Machine-learning estimates for possibly hypothetical materials

* NdCoGaH in P4/nmm: ML-DFT (r2SCAN) plasma frequency 2.09 eV
* SrCa2YSe4 in P2/m, (210) surface: ML-r2SCAN+rVV10 surface energy 0.61 J/m²
* Si0.875Ge0.0625Sn0.0625–Si heterointerface on a (001) Ge substrate: ML-HSE06 + spin-orbit coupling (remark: this method failed a lab check) hole barrier from the first layer into the second 0.08 eV
* CaSn0.5Ge0.5O3–SrGeO3 heterointerface on a (001) BiAl0.5Lu0.5O3 substrate: an ML model of a dielectric-dependent hybrid + spin-orbit coupling (remark: this method failed a lab check) electron barrier from the first layer into the second -1.69 eV
* Cd(0001) on ZrC(110) (rock salt structure): ML-r2SCAN+rVV10 (remark: this method failed a lab check) work of separation 2.38 J/m²
* C19H12BrN3O2 in P-1, H–Br exchange defect, charge: 0: ML-DFT (r2SCAN) energy to exchange two nearby atoms 1.62 eV
* NbHTe2 in R3m: ML-r2SCAN+rVV10 electron effective mass 0.54 electron masses
* Fddd TiSi2(001) on I4/mcm Ba3SiO5(110), fit 2: ML-r2SCAN+rVV10 with HSE06 band edges (remark: this method failed a lab check) electron barrier 1.72 eV
* amorphous Al2O3 with a crystalline VC metal gate, with 2 O/nm² at the interface: ML-DFT (r2SCAN) (remark: a learned potential made the glass; this method failed a lab check) effective work function 5.15 eV
* Ti3TaCu2 in P4/mmm: ML-DFT (r2SCAN) formation energy -0.04 eV per atom
* melt-quenched amorphous Si0.73Al0.22B0.05O0.196N1.112: ML-DFT (r2SCAN) (remark: a learned potential made the glass) static dielectric constant 8.5
* LiSmS2(312) surface in C2/m: ML-RPBE adsorption energy of H by RPBE 1.19 eV
* CdZn2(SbO4)2 in P-1: ML-DFT (r2SCAN) electron effective mass 0.259 electron masses
* LaBi2O4Br(001) surface in P4/mmm: ML-DFT (r2SCAN) ionization energy 6.98 eV
* AgInGa2 in C2/m: ML-DFT (r2SCAN) plasma frequency 7.28 eV
* YPt2CdBi2(001) surface in I-42d: ML-r2SCAN+rVV10 work function 4.19 eV
* double perovskite Ba2HoRuO6: ML-hybrid DFT (HSE06) electronic permittivity 5.06
* BaAl4O7 in Pmn21, Be on Al's site: ML-r2SCAN with HSE06 band edges (remark: further charges may be stable) transition level above valence band (0/-1) 1.87 eV
* Ti(10-10)/BaAgP(10-12): ML-r2SCAN+rVV10 with HSE06 band edges (remark: this method failed a lab check) electron barrier 0.32 eV
* CaTiO3/PbTi0.5Ge0.5O3 on NdGaO3(001): an ML model of a dielectric-dependent hybrid + spin-orbit coupling (remark: this method failed a lab check) electron barrier from the first layer into the second 0.33 eV
* amorphous SiO2–HfO2 dielectric stack whose zinc oxide interlayer contains 10.9×10¹⁴ cations per square centimetre: ML-DFT (r2SCAN) (remark: a learned potential made the glass; this method failed a lab check; the HfO2 is largely crystalline) threshold shift -0.343 V
* amorphous SiO2 with a Ta3Ba metal gate: ML-DFT (r2SCAN) (remark: a learned potential made the glass; this method failed a lab check) effective work function 2.87 eV
* Nb3Cu11C2O6 in P4/mmm: ML-DFT (r2SCAN) shear modulus 40.2 GPa
* HfSnSe in P4/nmm: ML-DFT (r2SCAN) plasma frequency 2.97 eV
* RaSn4Se5 in Immm: ML-r2SCAN+rVV10 electron effective mass 0.190 electron masses
* Rb3TaCuCl3F11 in C2/m: ML-r2SCAN+rVV10 hole mass 11.2 m_e
* Nb16Co16RuGe12Si3 in I-43m: ML-DFT (r2SCAN) bulk modulus 208 GPa
* K2Mn(OH)6(3-2-12) surface in R-3: an ML model of the study of adsorption in HSE06 (starting from r2SCAN's structures) adsorption energy of O by HSE06 3.08 eV
* ZnSe–In0.0625Al0.125Ga0.8125P0.875Sb0.125 heterointerface on a (001) GaAs substrate: ML-HSE06 + spin-orbit coupling (remark: this method failed a lab check) electron barrier from the first layer into the second 0.11 eV
* Rb2PdF6 in Fm-3m, selenium substituting for fluorine (SeF): ML-hybrid DFT (HSE06) (remark: further charges may be stable) transition level above valence band (0/-1) 4.37 eV
* LuInO4(001) surface in P2/c, from the bulk band edges: ML-r2SCAN+U ionization energy 6.78 eV
* ZnTi14ZrO32 in P1: ML-hybrid DFT (HSE06) predicted band gap 1.88 eV